Task: estimate the ML-HSE06 result for V on Mg's site in MgZn3S4 in I-42m (remark: further charges may be stable).
Answer: transition level ε(0/+1) measured down from the CBM 1.62 eV